Machine-learning estimates, not calculations

{"formula": "Be2C (111) deposited on cubic ZrO2 (111)", "xc": "ML-predicted r2SCAN+rVV10", "work per unit area to separate the interface into two free surfaces [J/m²]": 0.94}
{"formula": "CoPt (001) deposited on LaGaO3 (100)", "xc": "ML-predicted r2SCAN+rVV10", "remark": "this method failed a lab check: work of separation", "work per unit area to separate the interface into two free surfaces [J/m²]": 1.99}
{"formula": "HfMo2 (100) deposited on PtSn2 (111)", "xc": "ML-predicted r2SCAN+rVV10", "work per unit area to separate the interface into two free surfaces [J/m²]": 3.11}
{"formula": "Pm-3m YZn(110) on Fm-3m Ac(111)", "xc": "ML-predicted r2SCAN+rVV10", "work per unit area to separate the interface into two free surfaces [J/m²]": 1.75}
{"formula": "Cu (111) deposited on Mg2SiO4 (100)", "xc": "ML-predicted r2SCAN+rVV10", "remark": "this method failed a lab check: work of separation", "work per unit area to separate the interface into two free surfaces [J/m²]": 0.88}
{"formula": "Ni (110) deposited on MgRh2O4 (110)", "xc": "ML-predicted r2SCAN+rVV10", "remark": "this method failed a lab check: work of separation", "work per unit area to separate the interface into two free surfaces [J/m²]": 2.99}
{"formula": "Pt3Te4 (0001) deposited on CuAl (001)", "xc": "ML-predicted r2SCAN+rVV10", "work per unit area to separate the interface into two free surfaces [J/m²]": 1.19}
{"formula": "TiRu (100) deposited on BaCu2Se2 (001)", "xc": "ML-predicted r2SCAN+rVV10", "remark": "this method failed a lab check: work of separation", "work per unit area to separate the interface into two free surfaces [J/m²]": 3.04}